Surrogate-model predictions

fcc aluminum(111) grown on hexagonal titanium diboride (101̄1) by ML-estimated r2SCAN+rVV10 → work of separation (WoS) 2.6 J/m2
hexagonal lanthanum(0001) grown on cubic Ca₃SnO(110) by ML-estimated r2SCAN+rVV10 (remark: this method failed a lab check: work of separation) → work of separation (WoS) 1.05 J/m2
cubic barium oxide (100) grown on cubic aluminum phosphide (100) by ML-estimated r2SCAN+rVV10 → work of separation (WoS) 1.7 J/m2
I41md NbAs(001) on P42/mnm MgF2(100) by ML-estimated r2SCAN+rVV10 (remark: this method failed a lab check: work of separation) → work of separation (WoS) 0.82 J/m2
P42/mnm TaO2(110) on Pnma CaH2(001) by ML-estimated r2SCAN+rVV10 (remark: this method failed a lab check: work of separation) → work of separation (WoS) 1.09 J/m2
rock-salt indium monotelluride (111) grown on cubic gallium phosphide (111)A by ML-estimated r2SCAN+rVV10 (remark: this method failed a lab check: work of separation) → work of separation (WoS) 1.21 J/m2
Im-3m Mo(111) on P-3m1 Ti2O(0001) by ML-estimated r2SCAN+rVV10 → work of separation (WoS) 4.94 J/m2
hafnium(0001) on a Sc-terminated aluminium diboride-structured scandium diboride (112̄1) substrate by ML-estimated r2SCAN+rVV10 (remark: this method has passed no lab check, and failed one on pairs that react) → interfacial cleavage energy 2.68 J/m2
I4/mmm ZrH2(101) on Fd-3m MgAl2O4(100) by ML-estimated r2SCAN+rVV10 (remark: this method failed a lab check: work of separation) → work of separation (WoS) 1.61 J/m2
trigonal nickel ditelluride (0001) grown on rhombohedral RbTmO₂(101̄1) by ML-estimated r2SCAN+rVV10 (remark: this method failed a lab check: work of separation) → work of separation (WoS) 0.37 J/m2
Pa-3 PdAs2(100) on P42/mnm CrO2(110) by ML-estimated r2SCAN+rVV10 → work of separation (WoS) 1.45 J/m2
fcc cobalt(100) grown on tetragonal Nb₅Ge₃(101) by ML-estimated r2SCAN+rVV10 → work of separation (WoS) 4.12 J/m2
cubic MgPd(100) grown on tetragonal NbPd₃(001) by ML-estimated r2SCAN+rVV10 → work of separation (WoS) 3.81 J/m2
cobalt(0001) on a C40-structured tantalum disilicide (112̄1) substrate by ML-estimated r2SCAN+rVV10 (remark: this method has passed no lab check, and failed one on pairs that react) → interfacial cleavage energy 4.22 J/m2
Fd-3m YNi2(100) on P63/mmc Hf(0001) by ML-estimated r2SCAN+rVV10 → work of separation (WoS) 3.69 J/m2
orthorhombic molybdenum diphosphide (111) grown on rhombohedral RbLaO₂(0001) by ML-estimated r2SCAN+rVV10 (remark: this method failed a lab check: work of separation) → work of separation (WoS) 0.39 J/m2
cubic iron(110) grown on orthorhombic lead(II) oxide (100) by ML-estimated r2SCAN+rVV10 (remark: this method failed a lab check: work of separation) → work of separation (WoS) 1.01 J/m2
orthorhombic BaPd(010) grown on rhombohedral bismuth telluride (0001) by ML-estimated r2SCAN+rVV10 (remark: this method failed a lab check: work of separation) → work of separation (WoS) 1.01 J/m2
cubic iridium(100) grown on kagome CoSn(101̄0) by ML-estimated r2SCAN+rVV10 → work of separation (WoS) 4.69 J/m2
rhombohedral diyttrium carbide (0001) grown on B2 ErMg(100) by ML-estimated r2SCAN+rVV10 → work of separation (WoS) 1.95 J/m2
trigonal germanium dioxide (011̄1) grown on cubic gallium nitride (110) by ML-estimated r2SCAN+rVV10 → work of separation (WoS) 1.54 J/m2
tetragonal Nb₄N₅(001) grown on anti-Ruddlesden–Popper Ca₄Bi₂O(001) by ML-estimated r2SCAN+rVV10 (remark: this method failed a lab check: work of separation) → work of separation (WoS) 1.57 J/m2
tetragonal dititanium nitride (210) grown on hexagonal Ti₂AlC(0001) by ML-estimated r2SCAN+rVV10 → work of separation (WoS) 4.4 J/m2
Pu2C3-type yttrium sesquicarbide (110) grown on cubic trimolybdenum silicide (110) by ML-estimated r2SCAN+rVV10 → work of separation (WoS) 3.85 J/m2
tetragonal Cu₂HgSiTe₄(110) grown on half-Heusler LiAlSi(110) by ML-estimated r2SCAN+rVV10 → work of separation (WoS) 0.91 J/m2
tetragonal tantalum arsenide (001) grown on hexagonal niobium nitride (101̄0) by ML-estimated r2SCAN+rVV10 → work of separation (WoS) 3.39 J/m2
tetragonal HfSiS(001) grown on monoclinic tantalum oxynitride (100) by ML-estimated r2SCAN+rVV10 (remark: this method failed a lab check: work of separation) → work of separation (WoS) 1.51 J/m2
orthorhombic ditungsten carbide (010) grown on tetragonal Mo₅Ge₃(110) by ML-estimated r2SCAN+rVV10 → work of separation (WoS) 5.13 J/m2
Pm-3m ZrRu(111) on Pa-3 RuTe2(111) by ML-estimated r2SCAN+rVV10 (remark: this method failed a lab check: work of separation) → work of separation (WoS) 3.28 J/m2
rock-salt terbium monotelluride (100) grown on zinc-blende zinc telluride (100) by ML-estimated r2SCAN+rVV10 (remark: this method failed a lab check: work of separation) → work of separation (WoS) 0.93 J/m2
cubic niobium-germanium(100) grown on tetragonal Hf₅Te₄(100) by ML-estimated r2SCAN+rVV10 → work of separation (WoS) 2.52 J/m2
tetragonal V₈N(100) grown on hexagonal technetium(0001) by ML-estimated r2SCAN+rVV10 → work of separation (WoS) 5.66 J/m2